crystal & space group & system & method & c-axis phonon thermal conductivity k_ph [W/m-K] \\
\hline
ErAsO4 & P2/c & at 300 K & ML-r2SCAN meta-GGA & 7 \\
orthorhombic MgN2C2 & Cmce & T = 300 K & ML-r2SCAN meta-GGA & 10 \\